## Na2ZrN2 (P-1), neutral N vacancy, N-rich
ML-r2SCAN+D4 results
formation energy: 3.17 eV

## amorphous Si61Sr25B14 oxide
ML-r2SCAN+rVV10 results
remark: a learned potential made the glass
Young's modulus: 56 GPa

## lanthanum praseodymium gallium oxide (LaPr3Ga2O9) (C2/c)
ML-r2SCAN meta-GGA results
mean lattice thermal conductivity with one isotope of each element at 300 K by the Boltzmann equation in r2SCAN: 1.87 W/(m K)

## Al alloyed with B (T = 650 K)
ML-r2SCAN meta-GGA results
free energy of segregation to grain boundaries: -0.80 eV

## zirconium indium copper silicide (ZrIn2CuSi2) (P4/mmm)
ML-r2SCAN meta-GGA results
bulk modulus: 91 GPa

## YPO4 (I41/a), neutral O vacancy, O-rich
ML-r2SCAN meta-GGA results
formation energy: 5.29 eV

## MgS/Cd0.125Mg0.875Te on CdTe(001)
ML-HSE06+SOC results
remark: this method failed a lab check
hole barrier from the first layer into the second: -1.06 eV

## francium gold selenide (FrAuSe2) (C2/c)
ML-r2SCAN+rVV10 results
hole mass: 1.47 m_e